Estimated by a model fitted to DFT

wurtzite aluminum nitride (#186), La–vacancy complex (LaAl–VN) | estimated DFT-HSE06 (remark: shallow levels aren't counted) | charge-state transition level (+2/+1) under the CBM: 4.16 eV